Estimates, from a fitted model

Columns: ML-estimated energy gap [eV]; ML-estimated energy of formation [eV/atom]
WK₂Cl₆ (I4/mmm, tetragonal) 1.77 -1.63
BiSBr₀.₈₉Cl₀.₁₁ 1.89 -0.58
K4MgSi2Se6 2.96 -1.25
Cu₀.₂Bi₁.₉₅Sn₀.₀₅Te₂S 0.42 -0.24
P2AgN3O5 3.53 -1.07
MnC₂S₂O₂ 3.40 -0.84
Hg₃K₂S₄ 2.53 -0.68
Bi3Br8 2.53 -0.70